Estimated by a model fitted to DFT

When I on O's site next to Sr on Zr's site in monoclinic ZrO2 (space group P21/c) is calculated with ML-hybrid DFT (HSE06), the complex binding energy for (I_O-Sr_Zr)^{3+} from I_O^{3+} + Sr_Zr^{0} (energy cost of separating the pair) is 1.47 eV.
We ran ML-hybrid DFT (HSE06) on the Ti–P complex (Ti_Hf–P_Hf) in ferroelectric orthorhombic HfO2 and found that its complex binding energy for Fermi level at the host's own trapped hole's level (energy cost of separating the pair) is 0.53 eV.
When the Mn–Cu complex (Mn_Al–Cu_Al) in alpha-Al2O3 (space group R-3c) is calculated with estimated hybrid DFT (HSE06), the complex binding energy for (Cu_Al-Mn_Al)^{2-} from Cu_Al^{-} + Mn_Al^{-} (energy cost of separating the pair) is 0.12 eV.
When the Mn–Mg complex (Mn_i–Mg_Ga) in monoclinic Ga2O3 is calculated with ML-hybrid DFT (HSE06), the complex binding energy for (Mg_Ga-Mn_i)^{+} from Mg_Ga^{-} + Mn_i^{2+} (energy cost of separating the pair) is 1.12 eV.
We ran ML-hybrid DFT (HSE06) on the complex formed by the vanadium interstitial and a substitutional B impurity at the Si site in 3C-SiC (space group F-43m) and found that its complex binding energy for (B_Si-vanadium_i)^{+} from B_Si^{-} + vanadium_i^{2+} (energy cost of separating the pair) is 2.44 eV.